Estimates, from a fitted model

Each compound, then its ML-estimated static relative permittivity
Sr4LaB3O10 | 11
Ba2NbInLa0.009Bi0.027O6.05 | 34
CaY2O4 | 19
Zn0.9Sn1.1N2 | 12
Bi6BrO10Pr | 36
LaMg3V3O12 | 10
Sb2W3O11 | 28
Ca2Li8Si3 | 20
B2.92Ca4Fe0.08NdO10 | 11
SmScS3 | 21
Ca4HoFe3O10 | 19
Li3BiH8O7 | 12
SrIBr | 9
K2Mg2Si2O7 | 6.9
Na3Sc2Zn3F15 | 7.9
Cd0.91Be0.09As2 | 17